Calculated results with some random noise added

HfO2 (Pca21), O vacancy beside Si at a Hf site by approximate HSE06 => binding energy of the -2 complex 1.13 eV